Properties predicted by machine learning for possibly hypothetical materials:

Compound, Symmetry, Method, Direct absorption at 589 nm [per μm]
Hf4CaN6, "C2, No. 5", ML-r2SCAN shifted to the HSE06 gap, 0
FrNaZnS2, C2/c, ML-r2SCAN+rVV10 shifted to the HSE06 gap, 0